Surrogate-model predictions

HfO2 (P21/c), B migration by the interstitial mechanism, monoclinic, charge -1 / ML-estimated DFT-HSE06 / migration barrier: 1.84 eV